# Values estimated by a neural network for known or invented materials (not calculations)

When C incorporated on the P sublattice in MgSnAsP (I2<sub>1</sub>2<sub>1</sub>2<sub>1</sub>) is calculated with ML-hybrid DFT (HSE06) (remark: further charges may be stable), the trap level E<sub>t</sub> − E<sub>v</sub> (-/0) is 0.15 eV.
When N incorporated on the O sublattice in dibarium magnesium disilicate (Ba<sub>2</sub>MgSi<sub>2</sub>O<sub>7</sub>) (C2/c) is calculated with ML-DD-RSH-CAM (remark: further charges may be stable), the trap level E<sub>t</sub> − E<sub>v</sub> (-/0) is 3.97 eV.
When N incorporated on the O sublattice in nickel(IV) oxide (NiO<sub>2</sub>) (P-3m1) is calculated with ML-r2SCAN+rVV10 with HSE06 band edges (remark: further charges may be stable), the trap level E<sub>t</sub> − E<sub>v</sub> (-/0) is 1.59 eV.
When Sn incorporated on the Ga sublattice in CdGaPO (R3m) is calculated with ML-r2SCAN with HSE06 band edges (remark: further charges may be stable), the trap level E<sub>t</sub> − E<sub>v</sub> (-/0) is 1.63 eV.
We ran ML-r2SCAN with HSE06 band edges on Cl incorporated on the S sublattice in MgSb<sub>2</sub>S<sub>6</sub> (P-31m) (remark: further charges may be stable) and found that its trap level E<sub>t</sub> − E<sub>v</sub> (-/0) is 1.86 eV.
We ran ML-r2SCAN with HSE06 band edges on a P-on-Ga antisite defect in ordered Ga<sub>0.75</sub>In<sub>0.25</sub>P (P-43m) (remark: further charges may be stable) and found that its trap level E<sub>t</sub> − E<sub>v</sub> (-/0) is 1.84 eV.
We ran ML-hybrid DFT (HSE06) on Sc on Zr's site in ZrMo2S8 (C2/m) (remark: further charges may be stable) and found that its trap level E<sub>t</sub> − E<sub>v</sub> (-/0) is 0.13 eV.
We ran ML-hybrid DFT (HSE06) on Li incorporated on the Sr sublattice in Sr<sub>2</sub>Bi<sub>2</sub>O<sub>2</sub>Se<sub>3</sub> (C2/m) (remark: further charges may be stable) and found that its trap level E<sub>t</sub> − E<sub>v</sub> (-/0) is 0.00 eV.
We ran ML-hybrid DFT (HSE06) on N on O's site in Zn2SiO4 (Pnma) (remark: further charges may be stable) and found that its trap level E<sub>t</sub> − E<sub>v</sub> (-/0) is 2.99 eV.
We ran ML-r2SCAN+rVV10 with HSE06 band edges on P on Te's site in Ag2MgSnTe4 (I-42m) (remark: further charges may be stable) and found that its trap level E<sub>t</sub> − E<sub>v</sub> (-/0) is 0.24 eV.
We ran ML-r2SCAN+rVV10 with HSE06 band edges on H in an interstitial position in BaAu<sub>2</sub>SnS<sub>4</sub> (C222<sub>1</sub>) (remark: further charges may be stable) and found that its trap level E<sub>t</sub> − E<sub>v</sub> (-/0) is 0.94 eV.
We ran ML-hybrid DFT (HSE06) on Li incorporated on the As sublattice in Hf<sub>6</sub>InAs<sub>3</sub>N<sub>14</sub> (P4<sub>2</sub>/mmc) (remark: further charges may be stable) and found that its trap level E<sub>t</sub> − E<sub>v</sub> (-/0) is 0.42 eV.